# Learned estimates of DFT results for possibly hypothetical materials

formula & symmetry & functional & minimum lattice thermal conductivity [W m-1 K-1] \\
\hline
NbO(PO4) & P4/n & ML-r2SCAN & 1.46 \\